Approximate values from a learned model for known or invented materials (not calculations).

Crystal	Symmetry	Method	Formation energy [eV per atom]
CoCu3In4	Im-3m	ML-DFT-r2SCAN	0.09
Zr12Bi12SeS	P3m1	ML-DFT-r2SCAN	-0.64